A fitted model's guesses for real and hypothetical materials

Compound  Space group  Method  Result
orthorhombic Al3Sc2Li5Cs10Sb10  Ibam, orthorhombic  ML-HSE06 with spin-orbit coupling where it matters, averaged at 300 K, over all directions  mean hole mass in HSE06 0.97 mₑ
trigonal Ti5In2O11  P3m1, trigonal  ML-r2SCAN+U  hole mass 3.06 m_e
tetragonal Mn2TlRb2Cl7  I4/mmm, tetragonal  ML-r2SCAN+U+rVV10  hole mass 7.2 m_e
rhombohedral InGeTe3  R-3, rhombohedral  ML-r2SCAN+rVV10, without spin-orbit coupling, averaged at 300 K, over all directions  mean hole mass 0.58 mₑ